Machine-learning estimates, not calculations

formula, functional, remark, work of separation W_sep [J/m2]
P6_3/mmc Ti2GaN(0001)/Pca2_1 HfO2(100), ML-r2SCAN+rVV10, this method failed a lab check: work of separation, 3.1
P4_2/nmc ZrO2(001)/R-3m Bi2Te2S(0001), ML-r2SCAN+rVV10, -, 0.32
Fm-3m YH2(111) on P3221 CaIr2P2(10-10), ML-r2SCAN+rVV10, this method failed a lab check: work of separation, 1.58
I4/mcm Ir3Si(001)/Cmcm MgTi2O5(110), ML-r2SCAN+rVV10, this method failed a lab check: work of separation, 1.5
R-3m CaGa2As2(10-14)/P2_1 HfZrO4(001) [ferroelectric hafnia (100)], ML-r2SCAN+rVV10, -, 0.85
P63/mcm Zr5Si3(10-11) on P63/mmc Ta4AlC3(0001), ML-r2SCAN+rVV10, -, 3.68
P6/mmm ThIr5(0001)/P-3m1 Ta2C(0001), ML-r2SCAN+rVV10, -, 6.69
P6/mmm ZrB2(0001)/Pm-3m YMg(110), ML-r2SCAN+rVV10, -, 4.41
Pm-3m YPt3(111)/Pm-3m Ti3AlC(100), ML-r2SCAN+rVV10, -, 3.6
Pnnm PtGe2(101)/I4/mmm MoSi2(001), ML-r2SCAN+rVV10, -, 2.52
I4/m Ti5Se4(110) on P21/m TiS3(001), ML-r2SCAN+rVV10, this method failed a lab check: work of separation, 1.05
Pm-3m TmMg(100)/Pm-3m Ti3AlC(100), ML-r2SCAN+rVV10, -, 2.64
Fm-3m NbN(100)/P-3m1 BaMg2As2(0001), ML-r2SCAN+rVV10, this method failed a lab check: work of separation, 0.94
Pnma CuSbS2(001)/Fm-3m NiO(100), ML-r2SCAN+rVV10, -, 0.77
Na(110) coating on B-terminated Ta2B(001), ML-r2SCAN+rVV10, "this method has passed no lab check, and failed one on pairs that react", 1.49
Pm-3m MgAu(110)/I4/mcm CuAl2(211), ML-r2SCAN+rVV10, -, 2.02